# Estimates from a network trained on simulations for real and hypothetical materials

Q: What does ML-r2SCAN+rVV10 give for V (110) on a VC (110) substrate (remark: this method failed a lab check)?
A: The W_sep is 6.09 J m⁻².

Task: estimate the ML-r2SCAN+rVV10 with HSE06 band edges result for a cubic MgAu (111)/chalcopyrite AgAlTe₂ (103) Schottky contact (remark: this method failed a lab check).
Answer: φBn 1.14 eV

Task: estimate the ML-r2SCAN result for AgZr2TeO8 in C2/m (at 300 K).
Answer: lattice thermal conductivity κl in the absence of isotopic disorder 8.0 W/(m K)

Q: What does ML-r2SCAN+rVV10 give for C₁₅H₁₃BrN₄O in I4̄?
A: The effective hole mass is 11.0 m_0.

Task: estimate the ML-r2SCAN result for Rb₂Nb₃F₉(001) surface in P1̄.
Answer: E_vac − E_VBM 3.76 eV

Task: estimate the ML-r2SCAN result for Au3InO6 in C2/m (temperature: 300).
Answer: isotope-pure κph at T = 300 K, averaged over directions (BTE, r2SCAN) 16.9 W/(m K)

Task: estimate the ML-HSE06 + SOC result for the interface of Mg₀.₆₂₅Hg₀.₃₇₅Te with Cd₀.₈₇₅Hg₀.₁₂₅Te on CdTe(001) (remark: this method failed a lab check).
Answer: band offset CBM(Hg₀.₁₂₅Cd₀.₈₇₅Te) − CBM(Hg₀.₃₇₅Mg₀.₆₂₅Te) -0.19 eV

Q: What does ML-r2SCAN+rVV10 give for amorphous (TeO₂)₀.₇(HfO₂)₀.₁₇(WO₃)₀.₁₃ (remark: a learned potential made the glass)?
A: The Young's modulus is 53 GPa.

Task: estimate the ML-r2SCAN result for Hf₃Cu₆Mn₅ in Fm3̄m.
Answer: predicted VBM–CBM gap 0.00 eV

Task: estimate the ML-r2SCAN result for BeMn₂Ga₂O₈(211) surface in I4₁/acd.
Answer: E_surf 1.58 J m⁻²

Q: What does ML-r2SCAN give for amorphous Si₀.₇₂Mg₀.₁₄Sc₀.₁₄O₀.₉₇N₀.₅₅ (remark: a learned potential made the glass)?
A: The ΔEf is -2.28 eV/atom.

Q: What does ML-r2SCAN+rVV10 give for amorphous Hf78Ge13La9 oxide (remark: a learned potential made the glass)?
A: The Young's modulus is 130 GPa.